Surrogate-model predictions.

HfAsH (space group P-6m2), (20-21) surface by ML-r2SCAN -> surface energy 1.69 J m⁻²
YScRh₂ (1 1 0) surface (space group No. 123) by ML-r2SCAN -> surface energy 1.52 J m⁻²